Estimated by a model fitted to DFT

At the ML-estimated r2SCAN+rVV10 level, P6222 NbGe2(0001) on P-3m1 SrMg2As2(0001) (remark: this method failed a lab check: work of separation) shows a work of separation of 1.2 J/m².
According to ML-estimated r2SCAN+rVV10, rhombohedral B13C2(01-15)/tetragonal CoPt(001) has a work of separation of 4.5 J/m².
According to ML-estimated r2SCAN+rVV10, Al(111) on VC(001) (rock salt structure) (remark: this method has passed no lab check, and failed one on pairs that react) has a work of separation of 1.8 J/m².
According to ML-estimated r2SCAN+rVV10, CuAu-type NbIr(101)/cubic YPd3(111) has a work of separation of 4.1 J/m².
According to ML-estimated r2SCAN+rVV10, P6/mmm ZrB2(10-11) on Fm-3m PtIn2(110) has a work of separation of 2.4 J/m².
According to ML-estimated r2SCAN+rVV10, the interface between AgMg(110) and rock salt-structured TaC(110) (remark: this method has passed no lab check, and failed one on pairs that react) has a work of separation of 2.8 J/m².
At the ML-estimated r2SCAN+rVV10 level, tetragonal TaRu(111)/anti-ThCr2Si2-type La2BiO2(101) shows a work of separation of 2.6 J/m².
At the ML-estimated r2SCAN+rVV10 level, cubic LiZn(100)/orthorhombic BaAg2(121) shows a work of separation of 1.3 J/m².
At the ML-estimated r2SCAN+rVV10 level, rhombohedral MoB2(10-11)/α-Tl(0001) shows a work of separation of 2 J/m².
At the ML-estimated r2SCAN+rVV10 level, orthorhombic YGe(111)/cubic VN(100) shows a work of separation of 1.6 J/m².
At the ML-estimated r2SCAN+rVV10 level, orthorhombic CaAg(001)/orthorhombic Ru5Si3(110) shows a work of separation of 2.8 J/m².
At the ML-estimated r2SCAN+rVV10 level, cubic Mo3Ge(100)/ε-ZnO2H2(001) (remark: this method failed a lab check: work of separation) shows a work of separation of 1.8 J/m².
According to ML-estimated r2SCAN+rVV10, Pm-3m MgAu(110) on Fm-3m DyH2(111) has a work of separation of 1.5 J/m².
At the ML-estimated r2SCAN+rVV10 level, GdFeO3-type SrRuO3(010)/matlockite-type NdOCl(001) (remark: this method failed a lab check: work of separation) shows a work of separation of 1 J/m².
At the ML-estimated r2SCAN+rVV10 level, tetragonal CuGaSe2(101)/trigonal Ho2O2Se(0001) shows a work of separation of 0.4 J/m².
According to ML-estimated r2SCAN+rVV10, the interface between RuAl(110) and SiO2(0001) (quartz type) (remark: this method failed a lab check: a work of adhesion's change between two substrates) has a work of separation of 0.3 J/m².
At the ML-estimated r2SCAN+rVV10 level, orthorhombic YGe3(021)/cubic Cs2PtCl6(111) (remark: this method failed a lab check: work of separation) shows a work of separation of 0.4 J/m².
At the ML-estimated r2SCAN+rVV10 level, cubic CoSi(100)/B3 BeTe(100) (remark: this method failed a lab check: work of separation) shows a work of separation of 1.4 J/m².
At the ML-estimated r2SCAN+rVV10 level, the interface between Be(0001) and V-terminated A15-structured V3Si(001) (remark: this method has passed no lab check, and failed one on pairs that react) shows a work of separation of 3.2 J/m².
According to ML-estimated r2SCAN+rVV10, hexagonal Ti2AlC(0001)/t-HfO2(101) (remark: this method failed a lab check: work of separation) has a work of separation of 2.5 J/m².
According to ML-estimated r2SCAN+rVV10, cubic RuSi(100)/rhombohedral KPrTe2(10-14) has a work of separation of 1.4 J/m².
According to ML-estimated r2SCAN+rVV10, hexagonal Ti2GaC(0001)/rhombohedral MgPdF6(01-12) (remark: this method failed a lab check: work of separation) has a work of separation of 8 J/m².
At the ML-estimated r2SCAN+rVV10 level, orthorhombic Pd2B(101)/trigonal Si3N4(10-10) (remark: this method failed a lab check: work of separation) shows a work of separation of 2.2 J/m².
According to ML-estimated r2SCAN+rVV10, P63/mmc Ti2AlN(0001) on P63/mmc Ti(10-11) has a work of separation of 4.6 J/m².
At the ML-estimated r2SCAN+rVV10 level, P63/mmc Ti(10-10) on Pm-3m YMg(110) shows a work of separation of 2.7 J/m².
At the ML-estimated r2SCAN+rVV10 level, cubic YMg(111)/orthorhombic SrSi6N8(010) (remark: this method failed a lab check: work of separation) shows a work of separation of 2.3 J/m².
At the ML-estimated r2SCAN+rVV10 level, cubic MgAl2O4(110)/rhombohedral RbDyO2(10-11) shows a work of separation of 1.4 J/m².
At the ML-estimated r2SCAN+rVV10 level, tetragonal Nb4N5(100)/B35 CoSn(10-10) shows a work of separation of 2 J/m².
At the ML-estimated r2SCAN+rVV10 level, orthorhombic CaSnO3(010)/orthorhombic SrHfO3(010) shows a work of separation of 3.2 J/m².
According to ML-estimated r2SCAN+rVV10, hexagonal Ti3Se4(10-10)/tetragonal Sr4P2O(001) (remark: this method failed a lab check: work of separation) has a work of separation of 1.1 J/m².
According to ML-estimated r2SCAN+rVV10, I4/mmm SrO2(001) on Cmcm AgCuS(010) has a work of separation of 0.3 J/m².
According to ML-estimated r2SCAN+rVV10, Pm-3m BaZrO3(110) on P21/c HfO2(11-1) has a work of separation of 2.1 J/m².